Surrogate-model predictions

Calculations on Y on Be's site next to interstitial N in bromellite (BeO) with ML-predicted HSE06 yield a binding energy in the neutral charge state of 6.06 eV.

Calculations on a complex of Ga in place of one Y atom and a Fe atom at an interstitial site in C-type Y2O3 with ML-HSE06 yield a binding energy (positive if they attract) (Ga_Y(0) + Fe_i(0) → Ga_Y–Fe_i(0)) of 0.65 eV.